monoclinic K₃Bi₂PuTe₆ (potassium bismuth plutonium telluride) [C2/m]; ML-r²SCAN+rVV10; average electron effective mass 16.1 m_e